In2SrBa2O6 (space group #139) was studied in ML-DFT (r2SCAN) (remark: without LO-TO splitting), where its highest zone-center phonon frequency equals 609 cm⁻¹.
Within ML-r2SCAN+rVV10, Cu5SeS4 (space group C2/m) (remark: without LO-TO splitting) is found to have a highest zone-center phonon frequency of 350 cm⁻¹.
Within ML-r2SCAN+U, ScV2(CrO4)3 (space group C2) (remark: without LO-TO splitting) is found to have a highest zone-center phonon frequency of 867 cm⁻¹.
Ga3RbBr2Se2 (space group #158) was studied in ML-DFT (r2SCAN) (remark: without LO-TO splitting), where its highest zone-center phonon frequency equals 292 cm⁻¹.
NiCoW2O6 (space group #5) was studied in ML-r2SCAN+U (remark: without LO-TO splitting), where its highest zone-center phonon frequency equals 771 cm⁻¹.
Within ML-DFT (r2SCAN), BiYCaO4 (space group #107) (remark: without LO-TO splitting) is found to have a highest zone-center phonon frequency of 565 cm⁻¹.
Within ML-DFT (r2SCAN), Te8ON7 (space group #225) (remark: without LO-TO splitting) is found to have a highest zone-center phonon frequency of 997 cm⁻¹.
C2H6N4O (space group #14) was studied in ML-r2SCAN+U (remark: without LO-TO splitting), where its highest zone-center phonon frequency equals 3505 cm⁻¹.
FeCaBaN2 (space group #12) was studied in ML-DFT (r2SCAN) (remark: without LO-TO splitting), where its highest zone-center phonon frequency equals 631 cm⁻¹.
Within ML-DFT (r2SCAN), PtRhV6 (space group #200) (remark: without LO-TO splitting) is found to have a highest zone-center phonon frequency of 341 cm⁻¹.
Within ML-r2SCAN+rVV10, CdMn15Sr8Sb16 (space group #8) (remark: without LO-TO splitting) is found to have a highest zone-center phonon frequency of 223 cm⁻¹.
Within ML-r2SCAN+U, NiSnMgO4 (space group #74) (remark: without LO-TO splitting) is found to have a highest zone-center phonon frequency of 666 cm⁻¹.
Within ML-DFT (r2SCAN), VTi2Ba3N6 (space group #215) (remark: without LO-TO splitting) is found to have a highest zone-center phonon frequency of 819 cm⁻¹.
ThLi2P2 (space group #164) was studied in ML-r2SCANh (remark: without LO-TO splitting), where its highest zone-center phonon frequency equals 393 cm⁻¹.
In2P15Pb8S2N31 (space group #1) was studied in ML-HSEsol (remark: without LO-TO splitting), where its highest zone-center phonon frequency equals 1325 cm⁻¹.
Within ML-r2SCAN+rVV10, Li2AlBS4 (space group I-4) (remark: without LO-TO splitting) is found to have a highest zone-center phonon frequency of 620 cm⁻¹.